ML-r2SCAN predicts that Ag₂₄OS₇F₈ (R3) has an electron effective mass of 0.3 mₑ.

ML-r2SCAN gives Zr₃TiO₈ (P2) an electron effective mass of 7 mₑ.

ML-HSE06 with spin-orbit coupling where it matters, over all directions predicts that Rb2CaCdSb2 (Ibam) has an electron effective mass of 0.4 mₑ.

ML-r2SCAN+U predicts that Rb₂NiS₂ (I4/mmm) has an electron effective mass of 6 mₑ.

ML-r2SCAN predicts that Tm₂ScGaO₆ (P2₁/c) has an electron effective mass of 1.7 mₑ.

ML-r2SCAN+rVV10 predicts that BaPbSiS4 (P21/m) has an electron effective mass of 0.7 mₑ.

ML-r2SCAN+U gives RbMg₃TiTeO₉ (P312) an electron effective mass of 6 mₑ.

ML-r2SCAN predicts that Fr₂RbBiF₆ (Fm-3m) has an electron effective mass of 1.4 mₑ.